Output of a DFT surrogate (not simulated directly)

crystal, method, remark, energy of formation [eV per atom]
"a-In–Ge–Sb–Te (19 at.% In, 14 at.% Ge, 14 at.% Sb and 53 at.% Te)", ML-r²SCAN+rVV10, a learned potential made the glass, -0.10